Machine-learning estimates, not calculations

compound, theory, remark, interfacial work of separation [J/m^2]
CsCl-type TmTl(111) on a MoSi2-type TaNi2(110) substrate, ML-predicted r²SCAN+rVV10, -, 2.98
orthorhombic YGe(010) on a trigonal CaCd2P2(10-11) substrate, ML-predicted r²SCAN+rVV10, this method failed a lab check: work of separation, 1.44
cubic RhSi(111) on a monoclinic Sr2Ru3O10(100) substrate, ML-predicted r²SCAN+rVV10, -, 2.01
tetragonal Mo3B2(110) on a rock-salt TbAs(100) substrate, ML-predicted r²SCAN+rVV10, -, 2.72
hcp Lu(10-10) on a TiSi2(010) (Cmcm) substrate, ML-predicted r²SCAN+rVV10, -, 3.61
Pm-3m LaPd3(111) on Fm-3m Li2S(111), ML-predicted r²SCAN+rVV10, this method failed a lab check: work of separation, 0.85
Pm-3m VIr3(110) on R3c BiAlO3(11-20), ML-predicted r²SCAN+rVV10, this method failed a lab check: work of separation, 3.31
Heusler Co2MnGe(110) on an orthorhombic ZnGeN2(010) substrate, ML-predicted r²SCAN+rVV10, this method failed a lab check: work of separation, 2.32
orthorhombic Nb3B4(001) on a cubic BaF2(111) substrate, ML-predicted r²SCAN+rVV10, this method failed a lab check: work of separation, 0.79
fcc Ni(100) on a cubic NiMnSb(110) substrate, ML-predicted r²SCAN+rVV10, -, 3.45
I4/mcm Ir3Si(101) on I-42m V3S(101), ML-predicted r²SCAN+rVV10, -, 4.51
hexagonal HfB2(0001) on a tetragonal Sr3Ti2O7(001) substrate, ML-predicted r²SCAN+rVV10, this method failed a lab check: work of separation, 1.51
antifluorite Rh2P(110) on a fcc Al(110) substrate, ML-predicted r²SCAN+rVV10, -, 3.32
TiSi2(021) (Cmcm) on a fcc Rh(111) substrate, ML-predicted r²SCAN+rVV10, -, 4.68
hexagonal PbI2(0001) [4H polytype] on a tetragonal BaMoO4(001) substrate, ML-predicted r²SCAN+rVV10, -, 0.25
P6/mmm YbSi2(10-11) on I4/m Hf5Te4(110), ML-predicted r²SCAN+rVV10, -, 1.09